These calculated values have been blurred a little, so none is exact.

The short answer is that the approximate r²SCAN segregation energy (from the interior of Si0.25Ge0.75) for substitutional As on Ge or Si sites at the Ge/Si$_{0.25}$Ge$_{0.75}$(001) interface (1.59×10¹⁴ per cm²) (remark: the alloy is an ordered stand-in) is about 0.0 eV.
For a Be–Sc defect pair ($\mathrm{Be_{Ga}}$–$\mathrm{Sc_{Ga}}$) in alpha-GaN, the transition level above valence band (0/-1) at the approximate HSE level of theory is about 0.3 eV.
Result for interstitial Li in α-quartz SiO2 (P3221), approximate HSE level, metastable transition level above valence band (+1/0): 7.06 eV.
Checked the approximate r²SCAN binding energy (positive if they attract) (Zn_Ga(-1) + v_Ga(0) → Zn_Ga–v_Ga(-1)) for Zn on Ga's site next to a vacancy of Ga in zinc-blende GaP (F-43m) (remark: Zn_Ga–v_Ga(-1) can rearrange into a lower defect; the host may rearrange around Zn_Ga–v_Ga(-1); Zn_Ga–v_Ga can rearrange into a lower defect; v_Ga can rearrange into a lower defect) and got about -0.3 eV.
Approximate HSE | a Cl–Ga defect pair ($\mathrm{Cl_{O}}$–$\mathrm{Ga_{Zr}}$) in monoclinic ZrO$_{2}$ | binding energy (positive if they attract) (Fermi level at the conduction band's bottom) | about 2.0 eV
At the approximate r2SCAN+rVV10 with HSE06 band edges level, the hole barrier for Hf$_{3}$Te$_{2}$ (001) on top of Cu$_{3}$VSe$_{4}$ (100) (remark: this method failed a lab check: a barrier's change between two metals on one substrate) is about 0.67 eV.
The approximate r2SCAN+rVV10 with HSE06 band edges data give the conduction offset (film less substrate) for P-4m2 AlGaAs2(100) [zincblende (110)] on R-3 CaPdF6(01-12) as about 0.36 eV.
With approximate HSE, the migration barrier (in all three dimensions) for $\mathrm{V_{Zn}}$-mediated $\mathrm{Si_{Zn}}$ diffusion in zinc-blende ZnSe (F$\bar{4}$3m, no. 216, neutral charge state) is about 2.45 eV.
When $\mathrm{V_{Mo}}$-mediated $\mathrm{Pt_{Mo}}$ diffusion in bcc Mo (Im$\bar{3}$m, no. 229) is treated with approximate r²SCAN, the activation energy of diffusion is 3.8 eV.
For the Yb$_{3}$Ge$_{5}$/AlAs (001) interface (remark: this method failed a lab check: a barrier's change between two contacts on one III–V crystal; this method failed a lab check: a barrier's change between two nitrides or other such compounds on Si or Ge), the approximate r2SCAN with HSE06 band edges hole barrier is 1.67 eV.
At the approximate r2SCAN+rVV10 with HSE06 band edges level, the conduction offset (film less substrate) for the tetragonal HfO$_{2}$ (101)/Bi$_{2}$Se$_{3}$ (0001) interface is about 3.42 eV.
